Estimates for ideal, clean interfaces

Crystal  Functional  Remark  Result
tetragonal TlSe(211) covered by cubic HoTe(100)  surrogate r2SCAN+rVV10  this method failed a lab check: work of separation  separation work 1 J/m2
P63/mmc CaIn2P2(10-12) on Fm-3m Na2Se(111)  surrogate r2SCAN+rVV10  -  separation work 0.5 J/m2
R-3m PdCoO2(0001) on R-3m CsICl2(12-32)  surrogate r2SCAN+rVV10  this method failed a lab check: work of separation  separation work 1.7 J/m2
P63/mmc Ti2GaC(0001) on P21/m V2O5(001)  surrogate r2SCAN+rVV10  this method failed a lab check: work of separation  separation work 5.1 J/m2
hexagonal PbI2(0001) [4H polytype] covered by tetragonal Ba4Sb2O(101)  surrogate r2SCAN+rVV10  -  separation work 0.3 J/m2
hexagonal WN(10-10) covered by NaCl-type NdSb(100)  surrogate r2SCAN+rVV10  -  separation work 1.4 J/m2
RuAl(110) on Ti2N(101) (anti-rutile structure)  surrogate r2SCAN+rVV10  this method has passed no lab check, and failed one on pairs that react  ideal work of separation (W_sep) 3.6 J/m2
Zn(0001) on S-ended Ti2SC(0001) (211 MAX structure)  surrogate r2SCAN+rVV10  this method has passed no lab check, and failed one on pairs that react  ideal work of separation (W_sep) 1 J/m2
orthorhombic RuGa2(010) covered by trigonal Li2CeP2(0001)  surrogate r2SCAN+rVV10  -  separation work 1.4 J/m2
Pm-3m VRh3(100) on Pm-3m K3AuO(100)  surrogate r2SCAN+rVV10  this method failed a lab check: work of separation  separation work 1.2 J/m2
cubic YPt3(100) covered by hexagonal TaS2(0001)  surrogate r2SCAN+rVV10  -  separation work 2 J/m2
Cu3Au-type NbIr3(100) covered by cubic TaC(100)  surrogate r2SCAN+rVV10  -  separation work 3.7 J/m2